ML estimates for possibly hypothetical materials.

Calculations on GeSi4S6 (space group #216) with ML-r2SCAN meta-GGA yield a hole eff. mass of 1.92 mₑ. With ML-r2SCAN+U, we obtain for Cu7GaCr6O14 (space group R-3) a hole eff. mass of 7.1 mₑ.